Surrogate-model predictions

{"formula": "Yb(100)/Cu2HgGeS4(001) interface", "xc": "ML-r2SCAN+rVV10", "remark": "this method failed a lab check: work of separation", "work of separation [J/m²]": 3.74}
{"formula": "Fm-3m Ar(100) on I-42d CuInSe2(103)", "xc": "ML-r2SCAN+rVV10", "work of separation [J/m²]": 0.13}
{"formula": "SrHg(110)/Pt(110) interface", "xc": "ML-r2SCAN+rVV10", "work of separation [J/m²]": 3.61}
{"formula": "Os(0001)/AlTaO4(010) interface", "xc": "ML-r2SCAN+rVV10", "remark": "this method failed a lab check: work of separation", "work of separation [J/m²]": 1.51}
{"formula": "La2O2Se(0001)/BaZrO3(100) interface", "xc": "ML-r2SCAN+rVV10", "work of separation [J/m²]": 1.27}
{"formula": "Ce(111) on S-ended Ti2SC(0001) (211 MAX structure)", "xc": "ML-r2SCAN+rVV10", "remark": "this method has passed no lab check, and failed one on pairs that react", "work of separation [J/m²]": 2.89}
{"formula": "Re(0001)/KCl(001)", "xc": "ML-r2SCAN+rVV10", "remark": "this method failed a lab check: a work of adhesion's change between two substrates", "work of separation [J/m²]": 0.36}
{"formula": "RhTe(10-11)/Cu2HgSiSe4(010) interface", "xc": "ML-r2SCAN+rVV10", "remark": "this method failed a lab check: work of separation", "work of separation [J/m²]": 0.81}
{"formula": "Nb2Se(100)/CoGa(110) interface", "xc": "ML-r2SCAN+rVV10", "work of separation [J/m²]": 2.19}
{"formula": "cubic CdSe(110)/RuSb2(110) interface", "xc": "ML-r2SCAN+rVV10", "work of separation [J/m²]": 0.53}
{"formula": "Cu6Sn5(001)/YMg(100) interface", "xc": "ML-r2SCAN+rVV10", "work of separation [J/m²]": 2.71}
{"formula": "Xe(100)/TiPtGe(110) interface", "xc": "ML-r2SCAN+rVV10", "work of separation [J/m²]": 0.29}